Surrogate-model predictions.

AlCO$_7$Rb$_6$Zn$_2$ (space group C2/c)
functional: ML-r2SCAN meta-GGA
strongest infrared line's intensity: 1655 km/mol